Learned estimates of DFT results.

Compound, Space group, Method, Spectral reflectance R(λ) at 450 nm [%]
La2Zn15Ge2, R-3m, ML-r²SCAN, 69
BaPd2BiAs, Pm, ML-r²SCAN+rVV10, 35
DyRuSbO, R-3, ML-r²SCAN, 41
LiSc10Al2Pb4C5, R-3m, ML-r²SCAN, 47
YHfMgZnBIr5, Cmm2, ML-r²SCAN, 47
HfOs5, Immm, ML-r²SCAN, 59
La2HgIrGa4, Amm2, ML-r²SCAN, 52
Au6SnAs2, C2/m, ML-r²SCAN, 61
LaRh2SbP, P4/nmm, ML-r²SCAN, 42
Mg3Au4Ge7, C2/m, ML-r²SCAN, 64
Ti7W, Pm, ML-r²SCAN, 53
Tb6HoZn24BiPt4, Cmcm, ML-r²SCAN, 52
Sr3TbAl8Ag12, Pnma, ML-r²SCAN, 56
Mg2Pd4LiGa2, C2/m, ML-r²SCAN, 47
ZrRh4Zn3, P4/mmm, ML-r²SCAN, 53
CaLaMgZn, F-43m, ML-r²SCAN, 60
Pd6IrGa8, R-3, ML-r²SCAN, 50
CaMg8Ag6PPt7, Pbam, ML-r²SCAN, 55
LiNiSn, I-42m, ML-r²SCAN, 42
AgHfFeCo, P4mm, ML-r²SCAN, 50
Ti7Cu8Pd4W, Cc, ML-r²SCAN, 51
BaY2Ir2, P4/mbm, ML-r²SCAN, 51
TiNb2Pd, P4_2/mmc, ML-r²SCAN, 63
TlGe2P4, I-42m, ML-r²SCAN, 37